Estimated by a model fitted to DFT

At the ML-r²SCAN+rVV10 level, the AlB2-type YSi2(11-20)/orthorhombic Pb3O4(110) interface (remark: this method failed a lab check: work of separation) shows a work of separation of 1.04 J/m².
According to ML-r²SCAN+rVV10, the WC-type MoP(10-10)/tetragonal Pd4Se(001) interface has a work of separation of 3.49 J/m².
According to ML-r²SCAN+rVV10, the cubic FeRh(111)/A15 Nb3Te(111) interface has a work of separation of 4.39 J/m².
According to ML-r²SCAN+rVV10, the trigonal Hf2N2S(01-11)/stannite Cu2CdGeTe4(110) interface has a work of separation of 0.71 J/m².
At the ML-r²SCAN+rVV10 level, the Be(0001)/brookite-type TiO2(001) interface (remark: this method failed a lab check: a work of adhesion's change between two substrates) shows a work of separation of 1.43 J/m².
According to ML-r²SCAN+rVV10, the cubic LaPb3(111)/tetragonal Pd4S(001) interface has a work of separation of 2.77 J/m².
According to ML-r²SCAN+rVV10, the ε-Cu15Si4(100)/tetragonal MnAl(001) interface has a work of separation of 3.5 J/m².
At the ML-r²SCAN+rVV10 level, the tetragonal Nb5Si3(110)/tetragonal InGaAs2(112) [zincblende (110)] interface (remark: this method failed a lab check: work of separation) shows a work of separation of 2.55 J/m².
According to ML-r²SCAN+rVV10, the cubic Co2MnGa(110)/antiperovskite K3OI(100) interface (remark: this method failed a lab check: work of separation) has a work of separation of 1.29 J/m².
At the ML-r²SCAN+rVV10 level, I4/mmm SrGa4(112) on Cc Cu2GeS3(010) (remark: this method failed a lab check: work of separation) shows a work of separation of 1.06 J/m².
According to ML-r²SCAN+rVV10, the monoclinic Ni3Sn4(001)/hexagonal LaCu2(0001) interface has a work of separation of 2.3 J/m².
According to ML-r²SCAN+rVV10, R-3m RbSmSe2(10-14) on R3c BiAlO3(11-20) has a work of separation of 0.99 J/m².
According to ML-r²SCAN+rVV10, the hexagonal AlN(10-10)/zircon-type CaCrO4(100) interface has a work of separation of 0.95 J/m².
According to ML-r²SCAN+rVV10, the hexagonal ScB2(0001)/orthorhombic YSi(111) interface has a work of separation of 3.6 J/m².
At the ML-r²SCAN+rVV10 level, the Y(0001)/brookite-type TiO2(001) interface (remark: this method failed a lab check: a work of adhesion's change between two substrates) shows a work of separation of 2.81 J/m².
According to ML-r²SCAN+rVV10, the hexagonal NbN(10-10)/rhombohedral PdCoO2(01-12) interface has a work of separation of 2.62 J/m².